Estimated by a model fitted to DFT

ML-r2SCAN+rVV10 gives a cubic VRh3(100)/tetragonal Cu2ZnGeSe4(001) junction (remark: this method failed a lab check: work of separation) an ideal work of separation (W_sep) of 2.46 J/m². ML-r2SCAN+rVV10 gives a cubic NdCd(100)/cubic Mg2Ge(111) junction (remark: this method failed a lab check: work of separation) an ideal work of separation (W_sep) of 1.5 J/m². ML-r2SCAN+rVV10 predicts that a cubic CeO2(111)/cubic Cs2PbCl6(111) junction has an ideal work of separation (W_sep) of 0.41 J/m². ML-r2SCAN+rVV10 predicts that a cubic GaAs(110)/HfO2(110) (Pca21) junction has an ideal work of separation (W_sep) of 0.8 J/m². ML-r2SCAN+rVV10 gives a tetragonal Hf2Si(001)/tetragonal HgCdTe2(001) [zincblende (100)] junction (remark: this method failed a lab check: work of separation) an ideal work of separation (W_sep) of 2.5 J/m². ML-r2SCAN+rVV10 gives a cubic Pt(110)/orthorhombic LaYO3(001) junction (remark: this method failed a lab check: work of separation) an ideal work of separation (W_sep) of 2.02 J/m². ML-r2SCAN+rVV10 gives a tetragonal MoSi2(101)/TiSi2(021) (Cmcm) junction an ideal work of separation (W_sep) of 2.78 J/m². ML-r2SCAN+rVV10 predicts that P63/mmc Ti3Al(0001) on Pm-3m HfIr3(111) has an ideal work of separation (W_sep) of 5.79 J/m². ML-r2SCAN+rVV10 predicts that a cubic MgPd(111)/cubic Co(111) junction has an ideal work of separation (W_sep) of 2.79 J/m². ML-r2SCAN+rVV10 predicts that a hexagonal Tl(0001)/tetragonal Mo2N(001) junction has an ideal work of separation (W_sep) of 1.59 J/m². ML-r2SCAN+rVV10 predicts that a trigonal SrZn2As2(0001)/rhombohedral Sb2Te3(0001) junction has an ideal work of separation (W_sep) of 0.48 J/m². ML-r2SCAN+rVV10 predicts that a cubic RuAl(100)/monoclinic MoO2(010) junction has an ideal work of separation (W_sep) of 2.66 J/m². ML-r2SCAN+rVV10 predicts that a cubic ScRh3(100)/rhombohedral RbTbS2(10-11) junction (remark: this method failed a lab check: work of separation) has an ideal work of separation (W_sep) of 1.42 J/m². ML-r2SCAN+rVV10 gives a hexagonal Pt2Si3(0001)/monoclinic NbSe3(10-1) junction an ideal work of separation (W_sep) of 0.72 J/m². ML-r2SCAN+rVV10 predicts that a tetragonal SrGa4(101)/tetragonal MgSiAs2(100) junction (remark: this method failed a lab check: work of separation) has an ideal work of separation (W_sep) of 1.5 J/m². ML-r2SCAN+rVV10 predicts that a cubic Al(111)/orthorhombic AgCu2PS4(010) junction (remark: this method failed a lab check: work of separation) has an ideal work of separation (W_sep) of 0.79 J/m². ML-r2SCAN+rVV10 predicts that a trigonal Mg3Sb2(0001)/rhombohedral RbDyO2(0001) junction has an ideal work of separation (W_sep) of 0.35 J/m². ML-r2SCAN+rVV10 predicts that a cubic ZnS(110)/rhombohedral GaF3(0001) junction has an ideal work of separation (W_sep) of 0.63 J/m². ML-r2SCAN+rVV10 gives a tetragonal MoO2(101)/rhombohedral Al6Ge5(10-11) junction (remark: this method failed a lab check: work of separation) an ideal work of separation (W_sep) of 2.12 J/m². ML-r2SCAN+rVV10 predicts that a cubic LaMg3(110)/cubic RuAl(110) junction has an ideal work of separation (W_sep) of 3.08 J/m². ML-r2SCAN+rVV10 gives P4/nmm ZrSiSe(001) on Pnma ZrPtGe(100) an ideal work of separation (W_sep) of 1.89 J/m². ML-r2SCAN+rVV10 predicts that P-3m1 CaMg2As2(0001) on P21/c As2S3(010) has an ideal work of separation (W_sep) of 0.46 J/m². ML-r2SCAN+rVV10 predicts that I4/mcm Nb5Si3(100) on Fm-3m ScS(100) has an ideal work of separation (W_sep) of 2 J/m². ML-r2SCAN+rVV10 gives a rhombohedral Zr3O(0001)/hexagonal YGa2(0001) junction an ideal work of separation (W_sep) of 3.34 J/m².